A fitted model's guesses for real and hypothetical materials

[ML-r2SCAN with HSE06 band edges] Al2MoO6 (space group P4_2/mnm), Zn-for-Al substitution (remark: further charges may be stable): transition level above valence band (+1/0) = 0.12 eV
[ML-HSE06 hybrid DFT] InLu2Sb3 (space group Cc), Sb-on-Lu antisite (remark: further charges may be stable): transition level above valence band (+1/0) = 0.31 eV
[ML-HSE06 hybrid DFT] LiBeAl2Sb3 (space group P6_3), Sb vacancy defect (remark: further charges may be stable): transition level above valence band (+1/0) = 0.53 eV
[ML-DD-RSH-CAM] HfTiO4 (space group I41/a), Fe on Hf's site (remark: further charges may be stable): transition level above valence band (+1/0) = 0.83 eV
[ML-HSE06 hybrid DFT] SrMgO2 (space group Cmcm), Ba-for-O substitution (remark: further charges may be stable): transition level above valence band (+1/0) = 4.02 eV
[ML-r2SCAN with HSE06 band edges] Ag2Al2SeS3 (space group C2), Te-for-Al substitution (remark: further charges may be stable): transition level above valence band (+1/0) = 1.40 eV
[ML-r2SCAN with HSE06 band edges] Y3SbO3 (space group C2/m), Mo on Sb's site (remark: further charges may be stable): transition level above valence band (+1/0) = 0.01 eV
[ML-DD-RSH-CAM] GaP (space group F-43m), Ga on P's site (remark: further charges may be stable): transition level above valence band (+1/0) = 0.57 eV
[ML-HSE06 hybrid DFT] Sc2S3 (space group P-1), Cl on S's site (remark: further charges may be stable): transition level above valence band (+1/0) = 2.20 eV
[ML-DD-RSH-CAM] Ag2CdO4 (space group I4_1/a), C-for-O substitution (remark: further charges may be stable): transition level above valence band (+1/0) = 1.88 eV
[ML-r2SCAN with HSE06 band edges] AgHg2AlSe4 (space group C2/c), Al-on-Hg antisite (remark: further charges may be stable): transition level above valence band (+1/0) = 1.03 eV
[ML-r2SCAN with HSE06 band edges] NaInW2O8 (space group P2/c), W on In's site (remark: further charges may be stable): transition level above valence band (+1/0) = 3.97 eV
[ML-r2SCAN with HSE06 band edges] NaAuS (space group Ccc2), Br on S's site (remark: further charges may be stable): transition level above valence band (+1/0) = 1.50 eV
[ML-DD-RSH-CAM] La3GaO6 (space group Cmc2_1), Ga-on-O antisite (remark: further charges may be stable): transition level above valence band (+1/0) = 4.62 eV
[ML-r2SCAN with HSE06 band edges] DyAsO4 (space group I41/amd), interstitial O (remark: further charges may be stable; 4f levels left out): transition level above valence band (+1/0) = 1.35 eV
[ML-HSE06 hybrid DFT] SrGa2O4 (space group P2_1/c), La-for-Sr substitution (remark: further charges may be stable): transition level above valence band (+1/0) = 4.78 eV
[ML-HSE06 hybrid DFT] Ba2OTe (space group P4/nmm), Sb on O's site (remark: further charges may be stable): transition level above valence band (+1/0) = 1.32 eV
[ML-r2SCAN+rVV10 with HSE06 band edges] BaPdS2 (space group Cmcm), Ca on Ba's site (remark: further charges may be stable): transition level above valence band (+1/0) = 0.12 eV
[ML-r2SCAN with HSE06 band edges] Cd2SnSiP4 (space group I-4), P vacancy defect (remark: further charges may be stable): transition level above valence band (+1/0) = 0.94 eV
[ML-HSE06 hybrid DFT] In2AsP (space group P-4m2), interstitial As (remark: further charges may be stable): transition level above valence band (+1/0) = 0.81 eV
[ML-r2SCAN with HSE06 band edges] Cs2K4Mg2O5 (space group C2/m), N-for-O substitution (remark: further charges may be stable): transition level above valence band (+1/0) = 0.72 eV
[ML-HSE06 hybrid DFT] Ba2Si5N8 (space group Pmn2_1), O-for-N substitution (remark: further charges may be stable): transition level above valence band (+1/0) = 3.96 eV
[ML-DD-RSH-CAM] K3BAs2 (space group C2/c), Sc-for-K substitution (remark: further charges may be stable): transition level above valence band (+1/0) = 1.97 eV
[ML-r2SCAN+rVV10 with HSE06 band edges] Sr2Bi2Se5 (space group P-3m1), Bi on Sr's site (remark: further charges may be stable): transition level above valence band (+1/0) = 1.38 eV
[ML-r2SCAN with HSE06 band edges] K2PdF6 (space group Fm-3m), F vacancy defect (remark: further charges may be stable): transition level above valence band (+1/0) = 1.46 eV
[ML-r2SCAN+rVV10 with HSE06 band edges] BaYCuTe3 (space group Cmcm), Pt on Cu's site (remark: further charges may be stable): transition level above valence band (+1/0) = 0.28 eV
[ML-HSE06 hybrid DFT] ordered Mg0.25Zn0.75O (space group Pmn2_1), Y-for-Zn substitution (remark: further charges may be stable): transition level above valence band (+1/0) = 3.17 eV
[ML-r2SCAN with HSE06 band edges] Na3RhF6 (space group Amm2), O-for-F substitution (remark: further charges may be stable): transition level above valence band (+1/0) = 0.70 eV
[ML-r2SCAN with HSE06 band edges] K2MgH4 (space group I4/mmm), Sr-for-K substitution (remark: further charges may be stable): transition level above valence band (+1/0) = 4.35 eV
[ML-r2SCAN with HSE06 band edges] Li2BaPu2O7 (space group I4/mmm), Li vacancy defect (remark: further charges may be stable): transition level above valence band (+1/0) = 0.56 eV
[ML-r2SCAN+rVV10 with HSE06 band edges] ZnAlSbTe (space group R3m), Fe-for-Zn substitution (remark: further charges may be stable): transition level above valence band (+1/0) = 0.07 eV